Rough figures, taken from calculations and perturbed at random

Within approximate DFT-HSE06, the Mg_Al–La_Al pair in alpha-Al2O3 is found to have an E_b for (La_Al-Mg_Al)^0 from La_Al^+ + Mg_Al^- (isolated defects minus complex) of 0.75 eV. Al on In's site next to N on O's site in bixbyite In2O3 (Ia-3) was studied in approximate DFT-HSE06 (remark: the host may rearrange around Al_In–N_O(+4)), where its E_b for (Al_In-N_O)^4+ from Al_In^0 + N_O^4+ (isolated defects minus complex) equals 0.67 eV. The Y_Hf–Ta_Hf pair in HfO2 (Pca2_1) was studied in approximate DFT-HSE06 (remark: some electrons of Ta_Hf–Y_Hf(-6) may be the host's own; Ta_Hf–Y_Hf(-6) may not be converged; some electrons of Ta_Hf(-5) may be the host's own; Ta_Hf(-5) may not be converged), where its E_b for (Ta_Hf-Y_Hf)^6- from Ta_Hf^5- + Y_Hf^- (isolated defects minus complex) equals -0.42 eV. The V_Ge–Sb_Ge pair in argutite (GeO2) was studied in approximate DFT-HSE06 (remark: v_Ge can rearrange into a lower defect), where its E_b for Fermi energy at mid-gap (isolated defects minus complex) equals 1.61 eV. The In_Ga–In_Ga pair in wurtzite GaN (P6_3mc) was studied in approximate DFT-HSE06, where its E_b for (In_Ga-In_Ga)^0 from In_Ga^0 + In_Ga^0 (isolated defects minus complex) equals 0.15 eV. Within approximate DFT-HSE06, the In_Si–Ge_Si pair in diamond cubic Si is found to have an E_b for Fermi energy at the conduction band edge (isolated defects minus complex) of 0.07 eV. Within approximate DFT-HSE06, the Hf_Y–Hf_Y pair in bixbyite Y2O3 is found to have an E_b for (Hf_Y-Hf_Y)^0 from Hf_Y^0 + Hf_Y^0 (isolated defects minus complex) of 0.18 eV. The La_Zr–C_O pair in monoclinic ZrO2 was studied in approximate DFT-HSE06, where its E_b for (C_O-La_Zr)^3- from C_O^2- + La_Zr^- (isolated defects minus complex) equals -0.78 eV. Within approximate DFT-HSE06, the Zr_Al–S_N pair in wurtzite AlN is found to have an E_b for (S_N-Zr_Al)^0 from S_N^+ + Zr_Al^- (isolated defects minus complex) of 1.11 eV. The Ti_Ga–Ge_Ga pair in monoclinic Ga2O3 was studied in approximate DFT-HSE06, where its E_b for neutral pair from neutral constituents (isolated defects minus complex) equals 0.18 eV. Within approximate DFT-HSE06, the O_i–Si_La pair in hexagonal La2O3 is found to have an E_b for (Si_La-O_i)^2+ from Si_La^+ + O_i^+ (isolated defects minus complex) of 0.11 eV. C on O's site next to interstitial K in α-quartz SiO2 (P3221) was studied in approximate DFT-HSE06, where its E_b for Fermi energy at mid-gap (isolated defects minus complex) equals 0.69 eV.